Estimates, from a fitted model

Columns: ML-estimated bandgap [electronvolts]; ML-estimated melting point [kelvin]
TmAl₄Pd₂Cl₁₉: 2.82 506
Ni0.31Mg0.69F2: 6.42 1508
Cu₁.₉₅Zn₁.₀₂Cd₀.₀₈Sn₀.₉₆Se₄: 1.03 1115
Al₀.₁₇Ga₀.₈₃P: 2.31 1687
Ag₂CdGeS₀.₈₁Se₃.₁₉: 1.63 1058
BOF: 9.80 448
tetragonal CdIn₁.₉₆Al₀.₀₄Se₄ (I4̄, tetragonal): 1.76 1224
LaCoSO: 0.98 1710
hexagonal ZnTe₀.₉Se₀.₁ (P6₃mc, hexagonal): 2.20 1470
Rb₂TePd₂O₆: 1.73 1182
CsPbBr0.24Cl2.76: 2.89 814
monoclinic Cd₄Si₀.₈Ge₀.₂S₆ (Cc, monoclinic): 2.71 1349
HgMgSe₁.₉S₀.₁: 1.49 1194
orthorhombic AgSnAsS₄ (Pnnm, orthorhombic): 1.84 812
PCoSe3: 1.41 1003
Sr0.5Ca2.5Co2O6: 1.40 1718
NH₄HgF₃: 4.61 467
BaSrAl₅SbO₈: 3.40 1978
K₆CaSe₄: 2.52 1218
Tl₂Si₀.₉₂Ge₀.₀₈S₃: 2.36 810
tetragonal Sn₀.₄Ti₀.₆O₂ (P4₂/mnm, tetragonal): 3.24 1921
HfP₂O₇: 7.00 1864
Cs₀.₈₁Rb₀.₁₉SnI₃: 1.33 685
Li₀.₄Sr₁.₆O₂: 5.20 2189